crystal  symmetry  case  method  remark  result
Ba3Ga2Sb4  C2/m  -  ML-r²SCAN+rVV10  -  predicted band gap 0.00 eV
P-3m1 MgCl2(0001) on Cm AlGa3N4(010) [wurtzite (11-20)]  -  -  ML-r²SCAN+rVV10  this method failed a lab check  work of separation 0.26 J/m²
ZnHfTeO6  P312  -  ML-DFT (r2SCAN)  without LO-TO splitting  top optical phonon 714 cm-1
Sn$_{3}$CoGe$_{8}$Te$_{12}$  P1, triclinic  -  ML-DFT (r2SCAN)  -  plasma frequency 1.24 eV
Ac3InTe6  Pnnm  -  ML-r²SCAN+rVV10  -  shear modulus 22.1 GPa
Ag2HgGeTeS3  Cm  interstitial H  an ML model of the study of a defect (r²SCAN+rVV10, against HSE06's band edges)  further charges may be stable  defect's formation energy in mid-gap, under the growth that favours it 0.92 eV
Ni4Pt3Rh  I4/mmm  -  ML-DFT (r2SCAN)  -  predicted band gap 0.00 eV
aluminum ruthenium vanadium oxide (AlRuVO$_{5}$)  P2$_{1}$/c, monoclinic  -  ML-DFT (r2SCAN)  -  electronic permittivity 8.6
intermetallic LaGa$_{2}$Ni$_{9}$  R-3m, rhombohedral  nickel vacancy (Va$_\text{Ni}$) diffusion, path: the easiest  ML-r²SCAN on a learned potential's paths  -  migration barrier 1.16 eV
CsTa(PO4)2  #147  -  ML-r²SCAN+rVV10  -  energy of formation -2.73 eV/atom
intermetallic ScHf$_{2}$Au  P4$_{2}$/mmc, tetragonal  -  ML-DFT (r2SCAN)  -  predicted band gap 0.00 eV
zirconium titanium germanide (Zr$_{2}$Ti$_{2}$Ge)  C2/c, monoclinic  -  ML-DFT (r2SCAN)  -  energy of formation -0.38 eV/atom
cesium lithium nickel fluoride (Cs$_{2}$LiNiF$_{6}$)  C2/m, monoclinic  -  ML-r²SCAN+U+rVV10  -  bulk modulus 37.9 GPa
Pnma CsPbBr3(010) on I4/mmm Sr3Ti2O7(001)  -  -  ML-r²SCAN+rVV10 with HSE06 band edges  -  valence offset (film less substrate) 1.38 eV
Pnma GeSe(100) covered by P6$_{3}$/mmc MnTe(0001)  -  -  ML-r²SCAN+rVV10 with HSE06 band edges  -  valence offset (film less substrate) -0.53 eV
KTaO$_{3}$/Bi$_{0.5}$La$_{0.5}$ScO$_{3}$ heterojunction, pseudomorphic on SrTiO$_{3}$(001)  -  -  an ML model of a dielectric-dependent hybrid with spin–orbit coupling  this method failed a lab check  hole barrier from the first layer into the second -1.18 eV
a-La$_{0.73}$Hf$_{0.14}$Si$_{0.13}$O$_{1.64}$  -  -  ML-r²SCAN with HSE06's shift  a learned potential made the glass; this method failed a lab check  predicted Tauc gap 5.32 eV
lithium barium nitride (LiBa$_{3}$N)  P6$_{3}$/mmc, hexagonal  neutral Va$_\text{N}$ defect, N-rich regime  ML-DFT (r2SCAN)  -  defect formation energy 2.23 eV
intermetallic Ca$_{2}$Pd$_{4}$Nb$_{3}$  Cmce, orthorhombic  -  ML-DFT (r2SCAN)  -  energy of formation -0.36 eV/atom
orthorhombic zinc tantalate  -  Sm$_\text{Zn}$ defect, under the most favorable growth conditions for the defect  ML-r²SCAN with HSE06 band edges  further charges may be stable  formation energy with Fermi level in mid gap -0.17 eV
intermetallic HfNiAuPt  P-4m2, tetragonal  -  ML-DFT (r2SCAN)  -  energy of formation -0.67 eV/atom
calcium zirconium trioxide (CaZrO$_{3}$)  Pnma, orthorhombic  Pt$_\text{i}$ defect  an ML model of the study of a defect (r²SCAN, against HSE06's band edges)  further charges may be stable  defect's formation energy in mid-gap, under the growth that favours it 4.77 eV
Pt(111) on TaN-ended TaN(0001) (ε-TaN structure)  -  -  ML-r²SCAN+rVV10  this method failed a lab check  work of separation 2.56 J/m²
intermetallic Ti$_{6}$Fe$_{2}$Zn (001)  C2/m, monoclinic  -  ML-DFT (r2SCAN)  -  work function 3.91 eV